Estimates, from a fitted model

ML-estimated fundamental gap [eV]
Na₀.₈₆Cu₀.₁₄Sb₅S₈ 1.38
CsAlSn2Se6 2.11
Al₄CrO₃F₉ 4.70
Zr0.97Hf0.03S2 1.80
RbBa₄Ga₅Se₁₂ 2.52
Y₁.₆Gd₀.₄Na₀.₃O₂.₉₂ (C2/m, #12) 5.71
Ag₁.₂₀₄Cu₀.₅₁₆Hg₁.₁₆Sn₀.₉₉Se₄ 0.67
N0.03P0.97 0.89
Si₀.₉₉Ge₀.₀₁C 2.83
Cu₁.₆Rb₀.₄CdSiS₄ 2.56
NBr 3.26
In1.14Ga0.86HgSe4 1.68
Rb₂Ge₃Sb₂S₁₀ 2.41
In(BrO₃)₃ 4.76
Sr₆Al₂SnSe₁₁ 2.35
Rb₃Bi₂Br₆.₃Ta₂.₇ 0.61